Neural-network predictions for materials that may not exist (not calculations).

Q: What does ML-r²SCAN+U give for MoVSrO6 [P1, triclinic]?
A: The spacing of the two lowest conduction bands in the spin channel of the CBM is 0.08 eV.

Q: What does ML-r²SCAN+U give for VCa2O4 [I4/mmm, tetragonal]?
A: The spacing of the two lowest conduction bands in the spin channel of the CBM is 0.05 eV.

Q: What does ML-r²SCAN+U give for Ba2Mg2Co5Ag3F22 [P-1]?
A: The spacing of the two lowest conduction bands in the spin channel of the CBM is 0.41 eV.

Task: estimate the ML-r²SCAN+U result for CuNbPO6 [P42nm].
Answer: spacing of the two lowest conduction bands in the spin channel of the CBM 0.01 eV

Task: estimate the ML-r²SCAN+U result for GdMnNpO6 [P42nm].
Answer: spacing of the two lowest conduction bands in the spin channel of the CBM 0.02 eV

Q: What does ML-r²SCAN+rVV10 give for RuNaRb2Cl6 [C2/m, monoclinic]?
A: The spacing of the two lowest conduction bands in the spin channel of the CBM is 1.19 eV.

Task: estimate the ML-r²SCAN+rVV10 result for EuLiFr2Cl6 [Fm-3m, cubic].
Answer: spacing of the two lowest conduction bands in the spin channel of the CBM 4.14 eV

Task: estimate the ML-DFT (r2SCAN) result for CrRb2F8 [C2/m, monoclinic].
Answer: spacing of the two lowest conduction bands in the spin channel of the CBM 0.11 eV

Task: estimate the ML-DFT (r2SCAN) result for LaFeF6 [R-3, rhombohedral].
Answer: spacing of the two lowest conduction bands in the spin channel of the CBM 0.01 eV

Q: What does ML-r²SCAN+U give for Co2CuRaF8 [Cmmm, orthorhombic]?
A: The spacing of the two lowest conduction bands in the spin channel of the CBM is 2.90 eV.

Q: What does ML-r²SCAN+U give for Na8CoO6 [P63cm]?
A: The spacing of the two lowest conduction bands in the spin channel of the CBM is 0.01 eV.

Task: estimate the ML-r²SCAN+U result for Cu4OF6 [C2/c, monoclinic].
Answer: spacing of the two lowest conduction bands in the spin channel of the CBM 0.01 eV